Estimates for ideal, clean interfaces

compound  functional  remark  work of separation per unit area [J/m^2]
Ag3Sn(001) on CaMg2Bi2(10-11)  surrogate r2SCAN+rVV10  this method failed a lab check: work of separation  0.75
Au(111) on Cu(100)  surrogate r2SCAN+rVV10  -  3.04